Predictions of a model fitted to DFT for known or invented materials.

[ML-r2SCAN+rVV10] PbCa₄Te₅ (#87): hole effective mass mh* = 0.51 m_0